# Estimates from a network trained on simulations (not simulated directly)

ML-r²SCAN+rVV10 run on ruthenium diboride (110) on BaMg2Bi2 (0001) (remark: this method failed a lab check) finished: work per unit area to separate the interface into two free surfaces = 1.4 J m-2
ML-r²SCAN+rVV10 run on monolayer ZrNCl on PtTe finished: unrelaxed W_sep = 0.2 J m-2
ML-DFT (r2SCAN) run on amorphous Co62Al24Ti14 (remark: a learned potential made the glass) finished: mass density ρ_m = 6.7 g/cm3
ML-DFT (r2SCAN) run on Rh in Cu at 800 K finished: segregation free energy at grain boundaries (ΔF_seg) = -0.1 eV
ML-DFT (r2SCAN) run on Sr9Pb16Zr8O25Se2S14 (I4/mmm), (001) surface finished: ionisation energy = 4.5 eV
ML-r²SCAN+rVV10 with HSE06 band edges run on Fddd TiGe2(111) on R-3m B(10-11) (remark: this method failed a lab check) finished: E_c − E_F at the interface = 1.5 eV
ML-DFT (r2SCAN) run on InGa2 (Cmcm), (Ga_In + In_Ga) defect complex, charge: 0 finished: formation energy of a pair of neighbouring anti-site defects = 0.2 eV
ML-hybrid DFT (HSE06) run on LaSiBO5 (P3121) (remark: without LO-TO splitting) finished: top zone-centre optical mode = 1168 cm^-1
ML-DFT (r2SCAN) run on ZrPtGe2(001) (P4/nmm) finished: WF = 4.7 eV
ML-r²SCAN+rVV10 run on amorphous 58.8SiO2·24.6TiO2·7La2O3·9.6ZrO2 (remark: a learned potential made the glass) finished: mass density ρ_m = 3.5 g/cm3
ML-DFT (r2SCAN) run on Hf2Zr4C3N (Pa-3) finished: enthalpy of formation = -1.0 eV/atom
ML-DFT (r2SCAN) run on AuNi3 (Cmcm) finished: elastic shear modulus = 60 GPa